Output of a DFT surrogate for possibly hypothetical materials (not simulated directly).

Calculations on Te3C2Se3O10 (P63cm) with ML-r2SCAN+U and HSE06 yield a static dielectric constant ε_0 of 11.
With ML-r2SCAN+rVV10, we obtain for HfPuSe4 (C2/m) (remark: without LO-TO splitting) a highest phonon wavenumber at q = 0 (without LO–TO splitting) of 216 cm^-1.
With ML-r²SCAN, we obtain for Nd3Y5GeN4 (R3) a formation energy from the elements of -1.2 eV atom⁻¹.
With ML-r²SCAN, we obtain for Ba3Hf3GeBi6O19 (P-1) (remark: without LO-TO splitting) a highest phonon wavenumber at q = 0 (without LO–TO splitting) of 751 cm^-1.
Calculations on the (101) surface of La2GeSe (I41/amd) with ML-r²SCAN yield an E_surf of 0.8 J m⁻².
With ML-r2SCAN+rVV10, we obtain for LuNiGa (Pnma) a B_0 of 115 GPa.
Calculations on HfSiO4 with a Co3Pd metal gate with ML-r²SCAN (remark: a learned potential made the glass; this method failed a lab check) yield an effective work function (EWF) of 4.6 eV.
With ML-r2SCAN, quasi-harmonic to first order, we obtain for CoAgGa2 (P4/mmm) a r2SCAN-calculated average linear thermal expansivity at T = 300 K of 18 ppm/K.
Calculations on Ni7(WO3)6F2 (P-1) with ML-r2SCAN+U yield an electron effective mass of 9 mₑ.
Calculations on the SrSnF4(111) surface (P-1) with ML-r²SCAN yield an E_surf of 0.3 J m⁻².
Calculations on KCaScBr6 (P-31c) with ML-r2SCAN+rVV10 yield an electron effective mass of 21 mₑ.
Calculations on Mg3HgSe8 (P-62c) (temperature: 300) with ML-r²SCAN yield a directionally averaged lattice thermal conductivity κ_l at 300 K for a monoisotopic composition (Peierls–Boltzmann equation, r2SCAN) of 1.3 W/m-K.
Calculations on TbNiGe (Pnma) with ML-r2SCAN+rVV10 yield a G of 63 GPa.
Calculations on a-(SiO2)0.684(Y2O3)0.197(B2O3)0.072(Al2O3)0.046 with ML-r2SCAN+rVV10 (remark: a learned potential made the glass) yield a mass density of 3.3 g/cm^3.
With ML-r2SCAN+rVV10, we obtain for Pm-3m HoTl(110) on Pmc21 AlInN2(110) [wurtzite (10-10)] (remark: this method failed a lab check) an ideal work of separation (W_sep) of 2.5 J m⁻².
Calculations on Mo2O4(P2O7) (Pnma) with ML-r2SCAN+U yield a static dielectric constant ε_0 of 8.
Calculations on Rb2TePdPb2F2 (P-4) with ML-r²SCAN yield a predicted band gap E_g of 0.4 eV.
With ML-HSE, we obtain for the MnBr2(201) surface (C2/m) (from the bulk band edges) a VBM depth below vacuum of 7.4 eV.
With ML-HSE, we obtain for the (010) surface of Y2O3 (Pbcn) (from the bulk band edges) a VBM depth below vacuum of 5.8 eV.
With ML-r²SCAN, we obtain for Y2Cu3SnGe4 (P-4m2) a Drude plasma energy ħΩ_p of 4.0 eV.
With ML-r²SCAN, we obtain for BaZnF6 (P-1) an electron effective mass of 8 mₑ.
With ML-r²SCAN, we obtain for a neutral Al vacancy in Sc13Pt2Al4Si (P4/m) (Al-rich) an E_form of 2.5 eV.
With ML-PBE0, we obtain for SO2Cl2 (Fdd2) (remark: without LO-TO splitting) a highest phonon wavenumber at q = 0 (without LO–TO splitting) of 1281 cm^-1.
With ML-r2SCAN+rVV10, we obtain for NaCaCl3 (R-3) a hole effective mass m_p* of 5 mₑ.